Machine-learning estimates for known or invented materials (not calculations).

Q: What does ML-r²SCAN give for AgCoSe2 (#53)?
A: The predicted VBM–CBM gap is 0.00 eV.

Q: What does ML-r²SCAN+rVV10 give for Al2As2K4Pb2Pt5Ti4 (#1)?
A: The predicted VBM–CBM gap is 0.45 eV.

Q: What does ML-r²SCAN give for Y3Mg3AgAl2 (P-62m)?
A: The predicted VBM–CBM gap is 0.00 eV.

Q: What does ML-r²SCAN give for La2HfAlCo6Cu (Pmmn)?
A: The predicted VBM–CBM gap is 0.00 eV.